Machine-learning estimates, not calculations

Fe_Al–Zn_Al in α-alumina was studied in ML-HSE (remark: shallow levels aren't counted), where its charge-state transition level (+/0) referenced to the VBM equals 0.95 eV.

Within surrogate HSE, P on Hf's site next to Sr on Hf's site in monoclinic HfO2 (P21/c) (remark: shallow levels aren't counted) is found to have a charge-state transition level (+/−) referenced to the VBM of 1.26 eV.

Within ML-HSE, As on N's site next to Re on Ga's site in wurtzite GaN (P63mc) (remark: shallow levels aren't counted) is found to have a charge-state transition level (+/0) referenced to the VBM of 2.51 eV.

Within ML-estimated HSE, Ag_Zr–V_Hf in HZO (Pc) (alloy in an ordered configuration) (remark: shallow levels aren't counted) is found to have a charge-state transition level (5−/6−) referenced to the VBM of 2.48 eV.